Machine-learning estimates, not calculations

Compound, Functional, Work of separation [J/m²]
Pnma BaCO3(100) on P42/mnm MgF2(101), estimated r2SCAN+rVV10, 0.84